Estimated by a model fitted to DFT

At the ML-predicted HSE06 level, a Bi_Si substitution next to interstitial hydrogen in 3C-SiC (F-43m) (remark: shallow levels aren't counted) shows a +2/0 transition level relative to the CBM (downward) of 1.06 eV.